Machine-learning estimates for known or invented materials

With ML-r2SCAN meta-GGA, we obtain for ScPdNiZn (F-43m) a spectral reflectance R(λ) at 650 nm of 53.9 %.